Crystal  Space group  System  Functional  Result
Pd20Sn3Ag9LaSr3  Pm  -  ML-DFT (r2SCAN)  estimated band-gap energy 0.00 eV
Sc2MnSi  C2221  Si migration by the vacancy mechanism, path: the easiest  ML-r2SCAN on a learned potential's paths  E_mig 1.49 eV